Predictions of a model fitted to DFT for known or invented materials (not first-principles results).

We ran ML-r2SCAN on La2ZrPd9 [P4/mmm] and found that its bare conduction-electron plasma energy Ep is 3.9 eV.